Estimates for ideal, clean interfaces

Crystal; Theory; Remark; Work of separation [J/m²]
I4/mmm NbPd3(001)/Fd-3m LaRu2(111) interface; estimated r2SCAN+rVV10; -; 3.32
P63/mcm Zr5Al3C(10-10)/P63/mmc RhTe(10-10) interface; estimated r2SCAN+rVV10; -; 2.85
R-3m Pt3Te4(0001)/Pmmn Cu3Al(021) interface; estimated r2SCAN+rVV10; -; 1.17
Pm-3m FeNi3(110) on R-3m B(10-11); estimated r2SCAN+rVV10; this method failed a lab check: work of separation; 4.04
Fm-3m Pd(111)/R-3m NaScO2(0001) interface; estimated r2SCAN+rVV10; this method failed a lab check: work of separation; 0.76
Pm-3m MgPd(100)/Pm-3m ZrRu(110) interface; estimated r2SCAN+rVV10; -; 3.6
Cmc21 WP2(021)/Fm-3m Al(100) interface; estimated r2SCAN+rVV10; -; 1.78
Pna21 MgGeN2(010) on Fm-3m HfO2(110); estimated r2SCAN+rVV10; -; 1.65